Estimates from a network trained on simulations for possibly hypothetical materials (not calculations).

With ML-r2SCAN, we obtain for crystalline MoTaN2 on amorphous ZrO2 (remark: a learned potential made the glass; this method failed a lab check) an effective gate work function φm,eff of 3.84 eV. With ML-r2SCAN, we obtain for a W3Cd gate electrode on a-HfO2 (remark: a learned potential made the glass; this method failed a lab check) an effective gate work function φm,eff of 3.85 eV. Calculations on largely disordered Ca3W on amorphous Al2O3 with ML-r2SCAN (remark: a learned potential made the glass; this method failed a lab check) yield an effective gate work function φm,eff of 3.16 eV. With ML-r2SCAN, we obtain for crystalline MoWN2 on amorphous Al2O3 with 2 O/nm² between them (remark: a learned potential made the glass; this method failed a lab check) an effective gate work function φm,eff of 4.38 eV. With ML-r2SCAN, we obtain for a Cu3Co gate electrode on a-HfO2 (remark: a learned potential made the glass; this method failed a lab check) an effective gate work function φm,eff of 4.09 eV. With ML-r2SCAN, we obtain for a crystalline CdRh gate electrode on a-HfSiO4, with 2 O/nm² at the interface (remark: a learned potential made the glass; this method failed a lab check) an effective gate work function φm,eff of 5.29 eV. Calculations on a Cr3Ir gate electrode on a-HfSiO4 with ML-r2SCAN (remark: a learned potential made the glass; this method failed a lab check) yield an effective gate work function φm,eff of 4.42 eV. With ML-r2SCAN, we obtain for a Ta3V gate electrode on a-HfSiO4 (remark: a learned potential made the glass; this method failed a lab check) an effective gate work function φm,eff of 4.14 eV. With ML-r2SCAN, we obtain for CaNb on amorphous Al2O3 (remark: a learned potential made the glass; this method failed a lab check) an effective gate work function φm,eff of 3.28 eV. With ML-r2SCAN, we obtain for a NbOs gate electrode on a-Al2O3 (remark: a learned potential made the glass; this method failed a lab check) an effective gate work function φm,eff of 4.02 eV. With ML-r2SCAN, we obtain for a crystalline V3Pd gate electrode on a-Al2O3 (remark: a learned potential made the glass; this method failed a lab check) an effective gate work function φm,eff of 4.09 eV. With ML-r2SCAN, we obtain for a Sb3Ru gate electrode on a-ZrO2, with 4.5 O/nm² at the interface (remark: a learned potential made the glass; this method failed a lab check) an effective gate work function φm,eff of 4.98 eV. With ML-r2SCAN, we obtain for a LaZn gate electrode on a-HfO2 (remark: a learned potential made the glass; this method failed a lab check) an effective gate work function φm,eff of 3.32 eV. Calculations on a crystalline Zr3FeN4 gate electrode on a-Al2O3 with ML-r2SCAN (remark: a learned potential made the glass; this method failed a lab check) yield an effective gate work function φm,eff of 3.28 eV. Calculations on an Ir3Be gate electrode on a-HfSiO4, with 2 O/nm² at the interface with ML-r2SCAN (remark: a learned potential made the glass; this method failed a lab check) yield an effective gate work function φm,eff of 5.10 eV. With ML-r2SCAN, we obtain for a crystalline Lu3Mg gate electrode on a-ZrO2 (remark: a learned potential made the glass; this method failed a lab check) an effective gate work function φm,eff of 3.50 eV.